Estimates, from a fitted model

Columns: ML-estimated volume per atom [Å³ per atom]; ML-estimated formation enthalpy [eV per atom]; ML-estimated incompressibility [GPa]; ML-estimated highest optical phonon frequency [THz]
InGeAuS4: 23 -0.46 38 11.8
Y$_{2}$MoI$_{2}$O$_{11}$: 13.9 -2.02 71 27.4
EuBPb: 22 -0.43 53 15.6
YReMoO$_{8}$: 15.8 -2.30 48 31.4
Ce$_{2}$SnGe$_{2}$: 25 -0.80 69 6.60
LaCr6Ge6: 15.4 -0.26 120 9.28
K$_{2}$Nb$_{2}$O$_{3}$F$_{6}$: 15.6 -3.11 34 28.0
C$_{0.96}$F$_{0.04}$N: 8.9 0.32 90 54.7
Nd2SiO5: 14.0 -3.66 110 28.6
Rb(CuS)$_{2}$: 20 -0.69 43 9.43
CoP$_{2}$H$_{2}$O$_{7}$: 10.6 -1.97 51 68.5
Mn3Fe2CoB12Os9: 10.0 -0.28 310 20.6
H7I2SNO2: 14.7 -0.54 13 95.2
K$_{3}$FeV$_{3}$NO$_{9}$: 15.8 -2.16 52 31.6
C$_{4}$FH$_{10}$O$_{8}$Tb: 9.7 -1.24 24 99.1
Na3BAs2: 25 -0.35 21 28.9